About these data: all values are estimated by a machine-learned model of the named method and are neither calculated nor measured. Some random noise has been added.

Turning to NiAl(110) in contact with aluminium diboride-type YB2(10-11) across an interface containing an amount of Al equivalent to 0.38 ML (remark: this method has passed no lab check, and failed one on pairs that react), the ML-predicted r2SCAN+rVV10 relaxed work of separation (impurity left on the energetically preferred surface) amounts to 2.4 J/m².
Entry for the nearest-neighbour pair of Sb occupying one S site and one S atom in an interstitial position in zinc-blende ZnS: ML-predicted HSE06 pair binding energy (energy of the isolated neutral defects minus that of the neutral pair) = about 0.6 eV.
In ML-predicted r2SCAN, the relaxed adhesion energy (work per area to split the interface, minimized over which surface keeps the impurity) associated with an overlayer of CuPd(110) on anti-anatase-type Mo2N(001) with a sheet density of 8.3e14 Mg atoms per cm² at the buried interface (remark: not checked against measurements) is 2.47 J/m².
In the ML-predicted HSE06 description of an extra N atom between lattice sites and an interstitial Na atom side by side in In0.5Ga0.5As, with In and Ga in alternate (001) planes (the real alloy is mostly random), the binding energy (energy released when two neutral defects form a neutral pair) is 0.9 eV.
The short answer is that the ML-predicted HSE06 association energy (energy released on pairing, with all species neutral) for SiGe, ordered as zinc blende (the real alloy is random) containing a single Br atom replacing Ge and the Sc_i defect as nearest neighbours is about 2.5 eV.
Using ML-predicted r2SCAN, we find that the impurity-modified work of separation for the Al3Sc(111)-on-4H-type SiC(11-20) interface carrying B at a dose of 5.6e14 cm^-2 (remark: not checked against measurements) is 2.34 J/m².
The ML-predicted HSE06 functional places the trap binding energy (last interstitial only, all species neutral, positive if trapped) for a single Ti interstitial trapped by the vacancy-centred BV cluster in Si (Fd-3m) at about 3.8 eV.
Turning to B at a site normally held by Al next to an extra Zn atom between lattice sites in Al2O3 (C2/m), the ML-predicted HSE06 pair binding energy (energy of the isolated neutral defects minus that of the neutral pair) amounts to 2.2 eV.
The predicted dopant segregation energy (best interface site relative to the semiconductor interior, negative if the interface is preferred) for the YB2/Ge(001) interface with W at an interstitial site (remark: an idealized interface), using ML-predicted r2SCAN, is -3.0 eV.
When interstitial Li trapped by the Al4V complex in Ge (Fd-3m) is treated with ML-predicted HSE06, the interstitial binding energy (relative to the existing neutral cluster and a distant neutral interstitial, positive if bound) is about 1.16 eV.
Next is the nearest-neighbour pair of Si on the O sublattice and B on the Al sublattice in α-Al2O3, where ML-predicted HSE06 puts the pair binding energy (neutral charge states, negative if unbound) at 2.8 eV.
The value we adopt for the ML-predicted HSE06 interstitial binding energy (relative to the existing neutral cluster and a distant neutral interstitial, positive if bound) of one Ta atom in an interstitial position trapped by the Si2V cluster in Ge is about 3.63 eV.
Turning to the P_C substitutional defect immediately neighbouring Cl at a site normally held by C in 4H-SiC, the ML-predicted HSE06 binding energy (cost of moving the two defects far apart, all species neutral) amounts to 0.87 eV.
Estimated binding energy (cost of moving the two defects far apart, all species neutral) for substitutional Ag on the Si site and Li occupying one Si site in adjacent positions in the SiGe (F-43m) lattice (ML-predicted HSE06): 0.7 eV.
